At the ML-r2SCAN level, the Hf₅Te(110) surface (C2/m, no. 12) shows a surface energy of 1.33 J m-2.